Machine-learning estimates:

| formula | symmetry | system | functional | remark | result |
|---|---|---|---|---|---|
| monoclinic Ba₂SrCu₃Cl₁₄ | C2/c, monoclinic | V_Cu⁰, Cu-rich | ML-r2SCAN meta-GGA | - | formation enthalpy 2.51 eV |
| Si₄As₃₉Te₂₁S₃₆ glass (at.%) | - | - | ML-r²SCAN+D3 | a learned potential made the glass | formation energy per atom -0.05 eV/atom |
| monolayer InSe on Rh(111) | - | - | ML-r²SCAN+rVV10 with HSE06 band edges | this method failed a lab check | Schottky barrier to the conduction band 0.52 eV |
| (111)-oriented cubic AuPt₂ surface | Fd-3m, cubic | - | ML-r²SCAN+rVV10 | - | specific surface energy 1.78 J m⁻² |
| orthorhombic CsCuAlF₆ | Pnma, orthorhombic | - | ML-HSE06 hybrid DFT | - | ion-clamped dielectric constant 2.14 |
| tetragonal Zr₅Os₄Cu | P4/mmm, tetragonal | paired Cu-on-Os and Os-on-Cu antisites, charge: 0 | ML-r2SCAN meta-GGA | - | formation energy of a close antisite pair -0.06 eV |
| 1L-PtTe₂ contacted by In(101) | - | - | ML-r²SCAN+rVV10 with HSE06 band edges | this method failed a lab check | Schottky barrier to the conduction band 0.60 eV |
| MoO₃(100) on a Mg₃Sb₂(0001) substrate | - | - | ML-r²SCAN+rVV10 with HSE06 band edges | - | valence-band offset (MoO₃ minus Mg₃Sb₂) -3.07 eV |
| 1L-ZrNCl contacted by VTe₂ | - | - | ML-r²SCAN+rVV10 with HSE06 band edges | this method failed a lab check | Schottky barrier to the conduction band 0.28 eV |
| P63mc PbI2(0001) on P63/mmc Ru(10-11) | - | - | ML-r²SCAN+rVV10 | this method failed a lab check | ideal work of separation (W_sep) 1.07 J m⁻² |
| P-3m1 MgI2(0001) on P42/nmc ZrO2(100) | - | - | ML-r²SCAN+rVV10 with HSE06 band edges | - | valence-band offset (MgI₂ minus ZrO₂) 0.08 eV |
| 1L-MoSSe (Se side down) contacted by Sb(0001) | - | - | ML-r²SCAN+rVV10 | - | unrelaxed interfacial cleavage energy 0.24 J m⁻² |